Machine-learning estimates, not calculations

| Formula | Space group | System | Theory | Result |
|---|---|---|---|---|
| beta-Si3N4 | P6_3/m | substitutional sulfur on the nitrogen site complexed with substitutional tin on the silicon site | surrogate DFT-HSE06 | pair binding energy (energy released on pairing) for neutral defects 0.87 eV |
| α-Al2O3 | R-3c | Y on Al's site next to interstitial F | ML-predicted DFT-HSE06 | pair binding energy (energy released on pairing) for (Y_Al–F_i)^+1 from Y_Al^0 + F_i^+1 0.74 eV |